Machine-learning estimates, not calculations

- theta-aluminium oxide, pair made of a substitutional tantalum impurity at the aluminum site and a substitutional nitrogen impurity at the oxygen site: estimated DFT-HSE06 binding energy (positive if they attract) (between neutral defects) 3.63 eV
- B3 aluminum arsenide, pair made of a substitutional tellurium impurity at the arsenic site and a substitutional tantalum impurity at the aluminum site: ML-estimated DFT-HSE06 binding energy (positive if they attract) (between neutral defects) 0.37 eV
- rhombohedral LaAlO3 (R-3c), Si on O's site next to Ti on La's site: ML-estimated DFT-HSE06 binding energy (positive if they attract) (Si_O(-1) + Ti_La(0) → Si_O–Ti_La(-1)) 1.46 eV
- β-gallia, pair made of a substitutional strontium impurity at the gallium site and a substitutional sodium impurity at the gallium site: ML-DFT-HSE06 binding energy (positive if they attract) (between neutral defects) 1.19 eV
- alpha-quartz silicon dioxide, pair made of a substitutional magnesium impurity at the silicon site and a substitutional silver impurity at the silicon site: surrogate DFT-HSE06 binding energy (positive if they attract) (Ag_Si(-3) + Mg_Si(-2) → Ag_Si–Mg_Si(-5)) -2.84 eV
- ordered Hf0.5Zr0.5O2 (#7), pair made of a substitutional titanium impurity at the zirconium site and a substitutional barium impurity at the hafnium site, modeled as an ordered alloy: estimated DFT-HSE06 binding energy (positive if they attract) (Ba_Hf(-2) + Ti_Zr(0) → Ba_Hf–Ti_Zr(-2)) 0.49 eV
- monoclinic zirconium oxide, pair made of fluorine at an interstitial site and a substitutional barium impurity at the zirconium site: estimated DFT-HSE06 binding energy (positive if they attract) (Ba_Zr(0) + F_i(0) → Ba_Zr–F_i(0)) 1.53 eV
- diamond (carbon), pair made of lithium at an interstitial site and substitutional magnesium: surrogate DFT-HSE06 binding energy (positive if they attract) (Mg_C(-1) + Li_i(+1) → Mg_C–Li_i(0)) 3.44 eV
- germanium-I, pair made of lithium at an interstitial site and copper at an interstitial site: ML-estimated DFT-HSE06 binding energy (positive if they attract) (between neutral defects) 0.08 eV
- zinc-blende gallium(III) phosphide (#216), pair made of lithium at an interstitial site and a substitutional titanium impurity at the gallium site: ML-DFT-HSE06 binding energy (positive if they attract) (Ti_Ga(0) + Li_i(+1) → Ti_Ga–Li_i(+1)) 0.13 eV
- HfO2 (hafnium dioxide) (#29), pair made of a substitutional magnesium impurity at the hafnium site and a substitutional beryllium impurity at the hafnium site: ML-estimated DFT-HSE06 binding energy (positive if they attract) (Be_Hf(0) + Mg_Hf(0) → Be_Hf–Mg_Hf(0)) 1.94 eV
- sinoite (disilicon dinitride oxide), pair made of a substitutional antimony impurity at the silicon site and a substitutional fluorine impurity at the oxygen site: ML-predicted DFT-HSE06 binding energy (positive if they attract) (Fermi level at mid-gap) 2.13 eV
- wurtzite zinc(II) oxide (#186), pair made of lithium at an interstitial site and chromium at an interstitial site: ML-DFT-HSE06 binding energy (positive if they attract) (Cr_i(+2) + Li_i(+1) → Cr_i–Li_i(+3)) -0.76 eV
- hexagonal germanium oxide, pair made of a native oxygen interstitial and a substitutional carbon impurity at the germanium site: ML-DFT-HSE06 binding energy (positive if they attract) (C_Ge(0) + O_i(+1) → C_Ge–O_i(+1)) 1.47 eV
- tetragonal SrTiO3 (I4/mcm), Ca on Sr's site next to a vacancy of Sr: ML-predicted DFT-HSE06 binding energy (positive if they attract) (Fermi level at the host's own trapped hole's level) 0.15 eV
- beta-Si3N4 (P63/m), Sc on Si's site next to interstitial K: ML-DFT-HSE06 binding energy (positive if they attract) (between neutral defects) 5.84 eV
- wurtzite aluminum nitride (#186), pair made of hydrogen at an interstitial site and a substitutional phosphorus impurity at the nitrogen site: ML-predicted DFT-HSE06 binding energy (positive if they attract) (between neutral defects) 0.3 eV
- rock-salt magnesia, pair made of a substitutional zinc impurity at the magnesium site and a substitutional boron impurity at the magnesium site: estimated DFT-HSE06 binding energy (positive if they attract) (B_Mg(+1) + Zn_Mg(+1) → B_Mg–Zn_Mg(+2)) 0.35 eV
- diamond cubic silicon (#227), pair made of iron at an interstitial site and fluorine at an interstitial site: ML-estimated DFT-HSE06 binding energy (positive if they attract) (F_i(+1) + Fe_i(+1) → F_i–Fe_i(+2)) -0.18 eV
- cubic boron arsenide, pair made of a substitutional zirconium impurity at the boron site and a substitutional carbon impurity at the arsenic site: ML-DFT-HSE06 binding energy (positive if they attract) (Fermi level at the valence band's top) 1.2 eV
- zinc-blende gallium(III) arsenide (#216), pair made of fluorine at an interstitial site and a substitutional silicon impurity at the gallium site: surrogate DFT-HSE06 binding energy (positive if they attract) (Fermi level at the valence band's top) 0.06 eV
- 2H-MoS2 (P63/mmc), Ga on Mo's site next to Na on Mo's site: surrogate DFT-HSE06 binding energy (positive if they attract) (Ga_Mo(0) + Na_Mo(-1) + h⁺ → Ga_Mo–Na_Mo(0)) 1.22 eV
- Cu2O (Pn-3m), Ca on Cu's site next to Mg on Cu's site: ML-predicted DFT-HSE06 binding energy (positive if they attract) (between neutral defects) 1.08 eV
- 4H-silicon carbide, pair made of a substitutional titanium impurity at the silicon site and a substitutional arsenic impurity at the carbon site: estimated DFT-HSE06 binding energy (positive if they attract) (Fermi level at the conduction band's bottom) 1.14 eV
- bixbyite indium sesquioxide (#206), pair made of hydrogen at an interstitial site and a substitutional beryllium impurity at the indium site: estimated DFT-HSE06 binding energy (positive if they attract) (between neutral defects) 2.57 eV
- rutile stannic oxide, pair made of beryllium at an interstitial site and a substitutional lithium impurity at the tin site: ML-DFT-HSE06 binding energy (positive if they attract) (Li_Sn(-3) + Be_i(+2) → Li_Sn–Be_i(-1)) 4.09 eV
- InGaZnO4 (P2/m), Ca on Ga's site next to interstitial Mn, an ordered alloy: surrogate DFT-HSE06 binding energy (positive if they attract) (Ca_Ga(-1) + Mn_i(+2) → Ca_Ga–Mn_i(+1)) 1.04 eV
- hexagonal gallium(III) nitride, pair made of a substitutional sulfur impurity at the nitrogen site and a substitutional manganese impurity at the gallium site: ML-DFT-HSE06 binding energy (positive if they attract) (between neutral defects) 2.45 eV
- zinc-blende ZnSe (F-43m), N on Se's site next to interstitial C: surrogate DFT-HSE06 binding energy (positive if they attract) (between neutral defects) 2.65 eV
- hexagonal lanthanum(III) oxide, pair made of chlorine at an interstitial site and beryllium at an interstitial site: surrogate DFT-HSE06 binding energy (positive if they attract) (Be_i(+2) + Cl_i(-1) → Be_i–Cl_i(+1)) 0.81 eV
- α-beryllia, pair made of nitrogen at an interstitial site and chromium at an interstitial site: ML-predicted DFT-HSE06 binding energy (positive if they attract) (Fermi level at the conduction band's bottom) -0.73 eV
- CuAu-I ordered In0.5Ga0.5As (#115), pair made of a substitutional phosphorus impurity at the indium site and a substitutional carbon impurity at the arsenic site, modeled as an ordered alloy: estimated DFT-HSE06 binding energy (positive if they attract) (C_As(-1) + P_In(+2) → C_As–P_In(+1)) 0.65 eV